Machine-learning estimates, not calculations

Task: estimate the ML-estimated HSE06 result for substitutional P on the C sublattice paired with substitutional W on the C sublattice in cubic diamond (C).
Answer: binding energy evaluated at the conduction band's bottom 2.39 eV

Task: estimate the ML-estimated HSE06 result for B occupying one Ga site and an interstitial C atom side by side in beta-Ga2O3.
Answer: binding energy for all-neutral constituents 1.2 eV

Q: What does surrogate HSE06 give for the nearest-neighbour pair of Hf at a site normally held by Zr and P on the O sublattice in monoclinic ZrO2 (P21/c)?
A: The binding energy, neutral complex from neutral partners is 0 eV.

Task: estimate the surrogate HSE06 result for Cu on In's site next to interstitial K in bixbyite In2O3 (Ia-3).
Answer: reaction energy gain for Cu_In(-2) + K_i(+1) → Cu_In–K_i(-1) 1.31 eV